| formula | symmetry | case | method | remark | result |
|---|---|---|---|---|---|
| film of CuPd(110) on Ta2C(01−11) | - | - | ML-r²SCAN+rVV10 | this method failed a lab check | work of separation 3.81 J/m^2 |
| In0.3125Ga0.6875As0.4375Sb0.5625/Al0.1875Ga0.8125Sb on InAs(001) | - | - | ML-HSE06 + SOC | this method failed a lab check | valence band lineup (In0.3125Ga0.6875As0.4375Sb0.5625 measured from Al0.1875Ga0.8125Sb) -0.10 eV |
| RuAl(110)/monolayer h-BN contact | - | - | ML-r²SCAN+rVV10 | - | unrelaxed work of separation W_sep 0.40 J/m^2 |
| Bi2Ti2O7 | C2/m | point defect Cr_Ti | ML-DD-RSH-CAM | further charges may be stable | ε(+/0) − Ev 1.45 eV |
| Zn5TeSe4 | I-4m2 | point defect N_Se | ML-r²SCAN with HSE06 band edges | further charges may be stable | ε(0/−) − Ev 0.06 eV |
| Cd4OS3 | Pmn21 | - | ML-DD-RSH-CAM with spin-orbit coupling | - | predicted band-gap energy 2.37 eV |
| melt-quenched amorphous Si0.43Ti0.22Al0.19Sc0.16O1.82 | - | - | ML-r²SCAN with HSE06's shift | a learned potential made the glass; this method failed a lab check | predicted optical band gap Eg from the Tauc plot 4.59 eV |
| film of CuZn(110) on SrO-terminated SrTiO3(001) | - | - | ML-r²SCAN+rVV10 with HSE06 band edges | - | n-type SBH 1.07 eV |
| melt-quenched amorphous hafnium yttrium zirconium oxynitride (Y/(Hf+Y+Zr) = 0.35, Zr/(Hf+Y+Zr) = 0.12, N/(N+O) = 0.22) | - | - | ML-DFT (r2SCAN) | a learned potential made the glass | static dielectric constant 21.7 |
| CaMoW2S9 | P21 | point defect V_Ca, in the growth that favours it most | ML-r²SCAN+rVV10 with HSE06 band edges | further charges may be stable | formation energy (EF = Eg/2) 1.09 eV |
| Fm-3m Ag(110) on F-43m GaSb(100), fit 2 | - | - | ML-r²SCAN+rVV10 with HSE06 band edges | this method failed a lab check | n-type SBH 0.57 eV |
| cubic MgSe(100) deposited on post-perovskite CaPtO3(010) | - | - | ML-r²SCAN+rVV10 with HSE06 band edges | - | valence band lineup (MgSe measured from CaPtO3) 0.67 eV |